These calculated values have been blurred a little, so none is exact

crystal  space group  system  functional  remark  result
monoclinic hafnium dioxide  -  pair made of copper at an interstitial site and a strontium atom occupying a hafnium lattice site  approximate DFT-HSE06  the host may rearrange around Sr_Hf(0)  binding energy (positive if they attract) (Sr_Hf(0) + Cu_i(+2) → Sr_Hf–Cu_i(+2)) 0.22 eV
α-gallium(III) nitride  -  pair made of a zinc atom occupying a gallium lattice site and a fluorine atom occupying a nitrogen lattice site  approximate DFT-HSE06  -  binding energy (positive if they attract) (between neutral defects) 3.08 eV
fluorite calcium difluoride  -  pair made of an yttrium atom occupying a calcium lattice site and an yttrium atom occupying a calcium lattice site  approximate DFT-HSE06  -  binding energy (positive if they attract) (Y_Ca(+1) + Y_Ca(+1) → Y_Ca–Y_Ca(+2)) 0.19 eV
diamond cubic elemental silicon  -  pair made of chlorine at an interstitial site and a tin substitutional  approximate DFT-HSE06  -  binding energy (positive if they attract) (Sn_Si(0) + Cl_i(0) → Sn_Si–Cl_i(0)) -0.23 eV
wurtzite aluminium nitride  -  pair made of the nitrogen vacancy and a germanium atom occupying an aluminum lattice site  approximate DFT-HSE06  Ge_Al–v_N(-4) may not be converged  binding energy (positive if they attract) (Ge_Al(-1) + v_N(-2) + e⁻ → Ge_Al–v_N(-4)) 3.74 eV
monoclinic gallia  -  pair made of the oxygen vacancy and a carbon atom occupying an oxygen lattice site  approximate DFT-HSE06  -  binding energy (positive if they attract) (C_O(0) + v_O(+2) → C_O–v_O(+2)) 1.05 eV
HfZrO4 (hafnium zirconate)  Pc, monoclinic  pair made of the oxygen vacancy and a gallium atom occupying a hafnium lattice site, modeled as an ordered alloy  approximate DFT-HSE06  -  binding energy (positive if they attract) (Ga_Hf(-1) + v_O(-2) → Ga_Hf–v_O(-3)) 1.29 eV
2H-tungsten disulphide  P63/mmc, hexagonal  pair made of the tungsten vacancy and a molybdenum atom occupying a tungsten lattice site  approximate DFT-HSE06  -  binding energy (positive if they attract) (between neutral defects) -0.12 eV
zinc blende gallium(III) phosphide  F-43m, cubic  pair made of a sulfur atom occupying a phosphorus lattice site and an oxygen atom occupying a phosphorus lattice site  approximate DFT-HSE06  -  binding energy (positive if they attract) (O_P(+1) + S_P(+1) → O_P–S_P(+2)) -0.29 eV
α-quartz silicon dioxide  P3221, trigonal  pair made of a magnesium atom occupying a silicon lattice site and a fluorine atom occupying an oxygen lattice site  approximate DFT-HSE06  the host may rearrange around F_O–Mg_Si(+1); the host may rearrange around Mg_Si(0)  binding energy (positive if they attract) (F_O(+1) + Mg_Si(0) → F_O–Mg_Si(+1)) 2.27 eV
4H-carborundum  -  pair made of a nitrogen atom occupying a carbon lattice site and an aluminum atom occupying a silicon lattice site  approximate DFT-HSE06  -  binding energy (positive if they attract) (between neutral defects) 4.18 eV
B4 zinc(II) oxide  -  pair made of hydrogen at an interstitial site and a sulfur atom occupying an oxygen lattice site  approximate DFT-HSE06  -  binding energy (positive if they attract) (S_O(0) + H_i(+1) → S_O–H_i(+1)) -0.14 eV